| formula | symmetry | method | enthalpy of formation [eV per atom] |
|---|---|---|---|
| SrLaTe2O6 | Pmn21 | ML-DFT-r2SCAN | -2.19 |